Estimates for ideal, clean interfaces

Within ML-predicted r²SCAN+rVV10, orthorhombic Ge2ON2(100) with a cubic TiN(100) overlayer (remark: this method failed a lab check: work of separation) is found to have an interface separation energy of 2.5 J/m^2. Within ML-predicted r²SCAN+rVV10, orthorhombic SrCO3(001) with a palmierite-type Ba3V2O8(01-12) overlayer is found to have an interface separation energy of 0.8 J/m^2. Within ML-predicted r²SCAN+rVV10, monoclinic ZrS3(001) with a cubic YZn(110) overlayer (remark: this method failed a lab check: work of separation) is found to have an interface separation energy of 2.4 J/m^2. Pm-3m HoHg(100) on Pm-3m K3OI(100) was studied in ML-predicted r²SCAN+rVV10 (remark: this method failed a lab check: work of separation), where its interface separation energy equals 1.7 J/m^2. Within ML-predicted r²SCAN+rVV10, hexagonal perovskite Ba5Nb4O15(0001) with a cubic SrPd2(111) overlayer (remark: this method failed a lab check: work of separation) is found to have an interface separation energy of 1.7 J/m^2. Pm-3m TaIr3(110) on I41/amd YSi2(001) was studied in ML-predicted r²SCAN+rVV10, where its interface separation energy equals 5.4 J/m^2. fcc Au(111) with an orthorhombic YGe3(001) overlayer was studied in ML-predicted r²SCAN+rVV10, where its interface separation energy equals 1.9 J/m^2. Pm-3m FeNi3(110) on P-4m2 AlInAs2(112) [zincblende (110)] was studied in ML-predicted r²SCAN+rVV10 (remark: this method failed a lab check: work of separation), where its interface separation energy equals 2.7 J/m^2. bcc Mo(111) with a cubic VH2(111) overlayer was studied in ML-predicted r²SCAN+rVV10, where its interface separation energy equals 3.4 J/m^2. scheelite CaWO4(101) with a hexagonal Nb2AlC(0001) overlayer was studied in ML-predicted r²SCAN+rVV10 (remark: this method failed a lab check: work of separation), where its interface separation energy equals 1.6 J/m^2. Within ML-predicted r²SCAN+rVV10, Pmmn RuB2(100) on Pmmn CrSBr(001) (remark: this method failed a lab check: work of separation) is found to have an interface separation energy of 0.4 J/m^2. Within ML-predicted r²SCAN+rVV10, cubic NbRuSb(100) with a cubic Ca(100) overlayer (remark: this method failed a lab check: work of separation) is found to have an interface separation energy of 2 J/m^2.